- Sn4AsNS2 [P2/m]: ML-r2SCAN+rVV10 longitudinal elastic wave velocity (v<sub>l</sub>) 4.45 km/s
- Mg3RuS6 [R-3]: ML-r2SCAN longitudinal elastic wave velocity (v<sub>l</sub>) 5.96 km/s